# Approximate values from a learned model for real and hypothetical materials

With ML-r2SCAN+U, we obtain for MoAmO4 (space group C2/c) an Im ε_inter at ħω = 1.5 eV of 2.88.